Ga5Co2Mn(0001) surface (space group R-3m) was studied in ML-DFT (r2SCAN), where its work function Φ equals 4.3 eV.
Sn2GdKF8 (space group I422) was studied in ML-DFT (r2SCAN), where its average electron effective mass equals 1.2 m0.
Within ML-r2SCAN+rVV10, v_{S}^× in Sn3S4 (space group P21/c) (sulfur-rich environment) is found to have a defect formation enthalpy ΔH_f of 1.8 eV.
Ni4Si (space group I4/m) was studied in ML-DFT (r2SCAN), where its elastic shear modulus equals 72 GPa.
V_{Hf}^× in Hf2SrO5 (space group Immm) (hafnium-rich environment) was studied in ML-DFT (r2SCAN), where its defect formation enthalpy ΔH_f equals 15.2 eV.
TlAgRhMo2O15P3 (space group P21/m) was studied in ML-r2SCAN+U, where its estimated band gap equals 1.3 eV.
Within ML-DFT (r2SCAN), Ac2AsO (space group R-3m) is found to have an estimated band gap of 0.0 eV.
Within ML-r2SCAN+rVV10, Bi2Ga (space group R-3m) is found to have an estimated band gap of 0.0 eV.
Within ML-DFT (r2SCAN), La2HfAg4Ga3 (space group P-4m2) is found to have an ω_p of 3.1 eV.
Al3La2Si4 (space group Cmce) was studied in ML-DFT (r2SCAN), where its elastic shear modulus equals 48 GPa.
Within ML-DFT (r2SCAN), Zn4B2CSe2S3 (space group I-42d) (at a temperature of 300 K) is found to have a phonon thermal conductivity of the isotopically pure crystal of 14 W m-1 K-1.
Within ML-DFT (r2SCAN), Li4O3H3Br(1 1 -1) surface (space group P21/m) (from the bulk band edges) is found to have an IP of 6.4 eV.